Estimates, from a fitted model

Columns: ML-estimated energy gap [eV]; ML-estimated volume per atom [Å³/atom]
Zn₀.₁₇Cd₀.₈₃S [P6₃mc, No. 186] | 2.59 24.2
Sc₂HgSe₄ | 1.01 24.9
SnTeSe4 | 1.04 27.1
Cd0.97Zn0.03Te | 1.52 33.1
Rb₂OsBr₅.₈₆I₀.₁₄ | 1.61 32.3
Ti₀.₆Mn₀.₄O₂ | 1.84 10.39
AgGaSnSe₄ | 1.57 26.1
K₂Te₀.₉₄S₀.₀₆ | 2.01 44.2
Na₂Ag₀.₉₉K₀.₀₁Sb [Cmcm, No. 63] | 1.03 26.6
FeS₃ | 1.06 16.16
Bi₂Te₀.₉₁Se₂.₀₉ | 0.23 30.0
EuMoO₄ | 2.37 13.87
NiHf0.5C1.5S2N2 | 2.24 16.97
Cu1.72Zn1.16Sn0.9405Ge0.0495Se4 | 1.04 23.0
Zn₀.₉₉Mg₀.₀₁O | 3.30 12.06
CsTa0.05Nb0.95P2O8 [C2/m] | 3.84 16.57